Learned estimates of DFT results for known or invented materials

compound	functional	valence-band offset (GeO2 minus Mg3NF3) [eV]
tetragonal GeO2(100)/cubic Mg3NF3(100) heterointerface	ML-r²SCAN+rVV10 with HSE06 band edges	-1.16